These calculated values have been blurred a little, so none is exact

* AlAs in F-43m, migration of interstitial Zn, zinc-blende, charge 0: approximate HSE06 hopping barrier for long-range diffusion (in all three dimensions) 1.27 eV
* fluorite CaF2, Ag interstitial with charge 0, unpaired electrons: 1: approximate r2SCAN migration barrier (in all three dimensions) 0.79 eV
* C, H interstitial [-1], diamond-cubic: approximate r2SCAN rate-limiting migration barrier (in all three dimensions) 2.14 eV
* BN in F-43m, 0 state of interstitial Mn, zinc-blende, unpaired electrons: 1: approximate r2SCAN (remark: If the spin changes on the way, to 3 unpaired electrons, the barrier in r2SCAN could be as low as 1.60 eV; If the spin changes on the way, to 3 unpaired electrons, the barrier in HSE06 could be as low as 1.38 eV) rate-limiting migration barrier (in all three dimensions) 1.97 eV
* In2O3, -3 state of vacancy-mediated Ga_In (V_In partner), bixbyite: approximate r2SCAN hopping barrier for long-range diffusion (in all three dimensions) 1.56 eV
* wurtzite AlN, Ar_i with charge 0: approximate r2SCAN (remark: r2SCAN's barrier changed by +0.46 eV from the smaller supercell to the larger, so it may not be converged in the cell's size) hopping barrier for long-range diffusion (within the (0 0 1) plane) 1.25 eV
* LaAlO3, O-site N with an adjacent O vacancy carrying total charge +1, rhombohedral: approximate r2SCAN rate-limiting migration barrier (in all three dimensions) 1.3 eV
* NiSi2 in Fm-3m, Pd_Ni with a neighbouring V_Ni, fluorite-type: approximate r2SCAN (remark: In r2SCAN the search met a form with two or more host atoms on other elements' sites, 2.0 eV under the path's top) hopping barrier for long-range diffusion (in all three dimensions) 3.33 eV
* WSe2 in P63/mmc, cobalt migration by the interstitial mechanism, bulk 2H, charge +1, unpaired electrons: 2: approximate HSE06 activation energy for migration (within the (0 0 1) plane) 0.56 eV
* tetragonal SrTiO3, Ag on interstitial sites, q = +2, unpaired electrons: 1: approximate HSE06 migration barrier (in all three dimensions) 1.99 eV
* zinc-blende GaSb, Mg on interstitial sites with charge +2: approximate r2SCAN migration barrier (in all three dimensions) 0.6 eV
* GaP in F-43m, Zn interstitial, q = +2, zinc-blende: approximate HSE06 kinetic barrier to long-range diffusion (in all three dimensions) 0.7 eV
* In0.5Ga0.5As, with In and Ga in alternate (001) planes (the real alloy is mostly random), N interstitial in charge state 0, unpaired electrons: 1: approximate r2SCAN (remark: In r2SCAN, at the highest saddle, a mostly filled level lies 0.45 eV above the host's conduction edge, so with that method's gap the defect may not hold this charge there) energy barrier for diffusion (excluding formation) (within the (0 0 1) plane) 1.19 eV
* GaN, Ge(i) in the +4 charge state, wurtzite: approximate r2SCAN (remark: In r2SCAN a form with the displaced host atom further from the guest, or the host further rearranged, lies up to 0.5 eV below the lowest compact form) kinetic barrier to long-range diffusion (within the (0 0 1) plane) 1.6 eV
* bulk 2H-WS2, N_S–V_S pair with charge -1: approximate r2SCAN migration enthalpy (within the (0 0 1) plane) 3.31 eV
* Al2O3 in R-3c, Ta in interstitial configuration carrying total charge +2, corundum, unpaired electrons: 1: approximate r2SCAN hopping barrier for long-range diffusion (along [0 0 1]) 2.78 eV